Learned estimates of DFT results for known or invented materials:

crystal	symmetry	theory	result
Y3NbV8	R3m	ML-r2SCAN	P(EF) -22 %
TiRuC	P-62m	ML-r2SCAN	total density of states (TDOS) at EF 0.523 per eV per atom